Nb2 O6 Si1 [C2] by ML-r²SCAN+U -> bulk modulus 177 GPa
Cd1 Cs4 Sb2 [R-3m] by ML-r²SCAN+rVV10 -> bulk modulus 11.6 GPa
Ga2 Ni2 O5 [P-1] by ML-r²SCAN+U -> bulk modulus 184 GPa
Al4 Pt1 Rh2 [C2/m] by ML-DFT-r2SCAN -> bulk modulus 164 GPa